Surrogate-model predictions

1. zircon-type HfO4Si, palladium diffusing interstitially, charge state +4: ML-estimated HSE06 migration barrier 1.37 eV
2. GeO2 (space group P3121), Se migration by the vacancy mechanism, α-quartz, on O's site, paired with a vacancy of O, charge +2: surrogate r²SCAN migration barrier 2.97 eV
3. tetragonal OSn, platinum diffusing interstitially, charge state 0: surrogate r²SCAN migration barrier 0.89 eV
4. rutile O2Ti, copper diffusing interstitially, charge state +3: ML-estimated HSE06 migration barrier 0.44 eV
5. 4H-CSi, nickel diffusing interstitially, charge state +2: estimated HSE06 migration barrier 2.32 eV
6. tetragonal O2Zr, tin diffusing interstitially, charge state +4: ML-r²SCAN migration barrier 2.61 eV
7. fluorite-type CaF2, migration of the As_Ca–V_Ca pair, charge state +1: estimated r²SCAN migration barrier 2.32 eV
8. bixbyite O3Sc2, migration of the W_Sc–V_Sc pair, charge state 0: ML-predicted r²SCAN migration barrier 3.17 eV